Surrogate-model predictions for materials that may not exist (not simulated directly):

ML-r²SCAN+rVV10 gives Br3 K2 Rb1 (P-3m1, No. 164) a hole effective mass of 3.5 m0.
ML-r²SCAN+rVV10 predicts that Al1 Ga2 Se3 (C2/m, No. 12) has a hole effective mass of 0.80 m0.
ML-r2SCAN gives La2 Mg2 O12 Pd1 Pt1 Sc2 (R3m, No. 160) a hole effective mass of 3.2 m0.
ML-r²SCAN+rVV10 gives As1 Ba4 Cu1 S3 (P63/mmc, No. 194) a hole effective mass of 0.64 m0.
ML-r²SCAN+rVV10 predicts that Rb6 S2 Se1 (Immm, No. 71) has a hole effective mass of 8.5 m0.
ML-r²SCAN+U+rVV10 gives Ni(OH)Br (R3m) a hole effective mass of 1.50 m0.
ML-r2SCAN predicts that Ca24 Mg7 O32 Sr1 (Fmmm, No. 69) has a hole effective mass of 1.93 m0.
ML-r²SCAN+U gives Li2Zn7CdO16 (P212121) a hole effective mass of 4.6 m0.
ML-r²SCAN+rVV10 gives Ba2Se3 (C2/m) a hole effective mass of 1.37 m0.
ML-r2SCAN gives F24 Pd3 Sn2 Zr3 (P1, No. 1) a hole effective mass of 30.9 m0.
ML-r²SCAN+U+rVV10 predicts that Cl5 Co1 Rb3 (I4/mcm, No. 140) has a hole effective mass of 7.2 m0.
ML-r²SCAN+rVV10 gives Cl5 In4 Tl1 (I4/m, No. 87) a hole effective mass of 0.39 m0.